Estimates, from a fitted model

For each compound: ML-estimated φ [eV]; ML-estimated volume per atom [Å³]
NaFeSb is 2.8, 21.9
La0.61Ca0.39B6 is 2.7, 9.96
Sr0.8Dy0.2B6 (Pm-3m, No. 221) is 2.8, 10.39
I13H8Cl2O is 5.0, 28.4
BaGaTeI3 is 4.8, 40.4
La0.33Sr0.67B6 is 2.6, 10.28
Cu0.4Ag0.6I is 5.5, 31.3
RhBa is 2.2, 29.7
CuLu(PS3)2 is 5.4, 21.1
BiSbSSe2 is 5.1, 26.5
AgH4CBrN2O is 5.0, 12.50
Cs8Ga2Fe4HgS14 is 4.0, 30.2
C3Y4 is 2.9, 18.33
TiO1.04Se0.96 is 5.1, 16.95
LiEu4(BrN2)3 is 4.0, 18.27
Cs3BiS3 is 3.4, 37.5
Cs6Hf15Bi2P9 is 2.3, 24.7
SrGe6 is 4.0, 21.8
Bi1.54Sb0.46Te4Pb is 5.1, 33.0
CeSe0.4Te5.69 is 4.7, 32.5
I2O7 is 6.6, 14.39
Zn0.77Sn1.23N2 is 4.7, 13.60
GeAs2S6 (R3, No. 146) is 5.3, 24.7
CsRu2Au2 is 2.4, 23.4
Zr3P is 3.4, 19.79
Zr0.95Co0.05 is 3.6, 22.6
CoPd2 is 4.8, 13.71
GdMn6 is 3.8, 15.20
EuCuOF is 3.9, 14.54
Zr2AgCl9 is 5.5, 26.6